Q: What does ML-r²SCAN+rVV10 with HSE06 band edges give for a film of cubic BaF₂(111) on cubic ScPdSb(110)?
A: The valence band lineup (film measured from the substrate) is -6.57 eV.

Task: estimate the ML-r²SCAN+rVV10 with HSE06 band edges result for R3c LiNbO3(11-20) on P63mc AlN(11-20).
Answer: valence band lineup (film measured from the substrate) -1.44 eV

Task: estimate the ML-r²SCAN+rVV10 with HSE06 band edges result for a film of hexagonal MoS₂(0001) on orthorhombic perovskite KNbO₃(010).
Answer: valence band lineup (film measured from the substrate) 1.95 eV

Q: What does ML-r²SCAN+rVV10 with HSE06 band edges give for a film of trigonal BeF₂(101̄0) on orthorhombic Ag₂SeO₄(001)?
A: The valence band lineup (film measured from the substrate) is -4.19 eV.

Task: estimate the ML-r²SCAN+rVV10 with HSE06 band edges result for a film of tetragonal KAlF₄(001) on rhombohedral Ga₂O₃(011̄2).
Answer: valence band lineup (film measured from the substrate) -0.79 eV

Task: estimate the ML-r²SCAN+rVV10 with HSE06 band edges result for a film of rhombohedral RbPrSe₂(101̄4) on cubic BaTe(100) (remark: 4f levels left out).
Answer: valence band lineup (film measured from the substrate) -0.46 eV

Task: estimate the ML-r²SCAN+rVV10 with HSE06 band edges result for P42/nmc HfO2(001) on Pnma SrCaSn(001), fit 3.
Answer: valence band lineup (film measured from the substrate) -5.14 eV

Q: What does ML-r²SCAN+rVV10 with HSE06 band edges give for a film of tetragonal ZnSnAs₂(110) on SiC(110) (F4̄3m)?
A: The valence band lineup (film measured from the substrate) is 1.25 eV.

Task: estimate the ML-r²SCAN+rVV10 with HSE06 band edges result for a film of cubic Cs₂PbCl₆(111) on kesterite-type Cu₂ZnSnS₄(100).
Answer: valence band lineup (film measured from the substrate) -1.35 eV

Q: What does ML-r²SCAN+rVV10 with HSE06 band edges give for a film of orthorhombic SrCaGe(100) on ferroelectric orthorhombic HfO₂(100)?
A: The valence band lineup (film measured from the substrate) is 4.97 eV.

Task: estimate the ML-r²SCAN+rVV10 with HSE06 band edges result for a film of orthorhombic inverse perovskite Sr₃SiO(010) on WSe₃(100) (Pnma).
Answer: valence band lineup (film measured from the substrate) 0.78 eV

Task: estimate the ML-r²SCAN+rVV10 with HSE06 band edges result for a film of monoclinic As₂Se₃(010) on cubic Li₂Se(110).
Answer: valence band lineup (film measured from the substrate) 0.11 eV

Task: estimate the ML-r²SCAN+rVV10 with HSE06 band edges result for a film of orthorhombic GeAsSe(001) on rhombohedral GaBO₃(101̄4).
Answer: valence band lineup (film measured from the substrate) 2.92 eV

Task: estimate the ML-r²SCAN+rVV10 with HSE06 band edges result for a film of rhombohedral NaHoS₂(0001) on cubic ScNiSb(110) (remark: 4f levels left out).
Answer: valence band lineup (film measured from the substrate) -1.95 eV

Q: What does ML-r²SCAN+rVV10 with HSE06 band edges give for R-3m Ba3As2O8(0001) on C2/m MnPS3(001)?
A: The valence band lineup (film measured from the substrate) is 0.92 eV.

Task: estimate the ML-r²SCAN+rVV10 with HSE06 band edges result for P213 FeSi(100) on Fm-3m Na2Te(111).
Answer: valence band lineup (film measured from the substrate) 1.07 eV

Q: What does ML-r²SCAN+rVV10 with HSE06 band edges give for a film of orthorhombic SiSe₂(010) on SiHf(110) (F4̄3m)?
A: The valence band lineup (film measured from the substrate) is -1.40 eV.

Q: What does ML-r²SCAN+rVV10 with HSE06 band edges give for a film of trigonal SnS₂(0001) on rhombohedral Ga₂O₃(0001), lattice match 3?
A: The valence band lineup (film measured from the substrate) is -0.30 eV.

Task: estimate the ML-r²SCAN+rVV10 with HSE06 band edges result for a film of InSe(0001) (P6̄m2) on trigonal SiO₂(101̄1), lattice match 2.
Answer: valence band lineup (film measured from the substrate) 3.71 eV

Task: estimate the ML-r²SCAN+rVV10 with HSE06 band edges result for a film of monoclinic LaTaO₄(001) on tetragonal GeO₂(110).
Answer: valence band lineup (film measured from the substrate) 0.09 eV

Task: estimate the ML-r²SCAN+rVV10 with HSE06 band edges result for a film of orthorhombic LaOS(201) on tetragonal CuInS₂(101).
Answer: valence band lineup (film measured from the substrate) 0.04 eV

Q: What does ML-r²SCAN+rVV10 with HSE06 band edges give for a film of tetragonal Bi₂O₂Se(101) on cubic ScN(100)?
A: The valence band lineup (film measured from the substrate) is -0.63 eV.

Task: estimate the ML-r²SCAN+rVV10 with HSE06 band edges result for a film of trigonal MgI₂(011̄1) on chalcopyrite MgGeP₂(110).
Answer: valence band lineup (film measured from the substrate) -0.90 eV

Q: What does ML-r²SCAN+rVV10 with HSE06 band edges give for a film of cubic CdF₂(111) on orthorhombic MgB₄(101)?
A: The valence band lineup (film measured from the substrate) is -5.22 eV.